According to ML-r²SCAN, Al₂FeTi (space group F4̄3m) has a ħω_p of 1.20 eV.
At the ML-r²SCAN level, Cu₂₀Nb₃Y₂ (space group C2/m) shows a ħω_p of 2.83 eV.
At the ML-r²SCAN level, CrRh₂Sc₃ (space group Cmmm) shows a ħω_p of 3.28 eV.
According to ML-r²SCAN, Ba₂In₂Ni (space group Pnnm) has a ħω_p of 2.47 eV.
At the ML-r²SCAN level, Pd₁₃Rh₂ (space group P1̄) shows a ħω_p of 4.96 eV.
At the ML-r²SCAN level, Ca3YGa6Cu (space group P63/mmc) shows a ħω_p of 3.11 eV.
At the ML-r²SCAN level, Ca3Zn3Ga (space group C2/m) shows a ħω_p of 3.39 eV.
According to ML-r²SCAN, LiO₁₅Ta₆ (space group Pmc2₁) has a ħω_p of 1.11 eV.
At the ML-r²SCAN level, B₄MoTi₃W₂ (space group P6̄) shows a ħω_p of 3.24 eV.
According to ML-r²SCAN, Ca₄MgSr (space group P4/mmm) has a ħω_p of 3.71 eV.
At the ML-r²SCAN level, Pd14AgBi (space group P4/mmm) shows a ħω_p of 3.81 eV.
According to ML-r²SCAN, Bi₃InNi₁₂ (space group P4/mmm) has a ħω_p of 2.66 eV.
At the ML-r²SCAN level, La3CoB3Pt2 (space group P-3m1) shows a ħω_p of 3.04 eV.
According to ML-r2SCAN+rVV10, CaCeNb2Bi10 (space group P4/m) has a ħω_p of 2.98 eV.
At the ML-r²SCAN level, C₃MoV (space group Cmcm) shows a ħω_p of 4.04 eV.
At the ML model of the bands' velocities (r2SCAN, with PBEsol's spin-orbit correction) level, Al3Sc2Tl (space group P4/mmm) shows a ħω_p (r²SCAN) of 4.26 eV.
At the ML-r²SCAN level, AlGe7Ru8 (space group I41md) shows a ħω_p of 3.81 eV.
According to ML-r2SCAN+rVV10, Cu₂Te₃ (space group C2/m) has a ħω_p of 3.98 eV.
According to ML-r2SCAN+rVV10, ZnPd2GeTe4 (space group I-42m) has a ħω_p of 3.02 eV.
According to ML-r²SCAN, YCu2GaAl (space group Imm2) has a ħω_p of 5.95 eV.
At the ML-r²SCAN level, MnSc₂Si₂ (space group C2/m) shows a ħω_p of 1.20 eV.
At the ML-r²SCAN level, Mn₂Pd₉Zn (space group P4/mmm) shows a ħω_p of 4.48 eV.
At the ML-r²SCAN level, Ag3Cu2Ga (space group Cmmm) shows a ħω_p of 7.79 eV.
At the ML-r²SCAN level, Ba3SrNi (space group Pm-3m) shows a ħω_p of 2.39 eV.
At the ML-r2SCAN+U level, LaNd₂O₆Ra (space group P4/mmm) shows a ħω_p of 1.66 eV.
According to ML-r²SCAN, TiMoTeSeS2 (space group P-3m1) has a ħω_p of 1.06 eV.
According to ML-r²SCAN, FeNiV₆ (space group Cmmm) has a ħω_p of 3.77 eV.
At the ML-r2SCAN, from the Fermi surface level, Ni3Cu4Zn (space group C2/m) shows an average unscreened plasma frequency of 5.14 eV.
At the ML-r²SCAN level, La2RhZn5 (space group Cmcm) shows a ħω_p of 3.02 eV.
According to ML-r²SCAN, Co₆Fe₅Ga (space group Immm) has a ħω_p of 5.81 eV.
At the ML-r²SCAN level, BCr₅Ge₃ (space group P6₃/mcm) shows a ħω_p of 2.04 eV.
According to ML-r²SCAN, Ag₇Ga₃ (space group C2/m) has a ħω_p of 7.28 eV.